crystal; method; remark; VBO (ZnS0.375Se0.25Te0.375 − In0.3125Al0.5Ga0.1875P) [eV]
junction between ZnS0.375Se0.25Te0.375 and In0.3125Al0.5Ga0.1875P on a (001) GaAs substrate; ML-HSE06 + spin-orbit coupling; this method failed a lab check; 0.25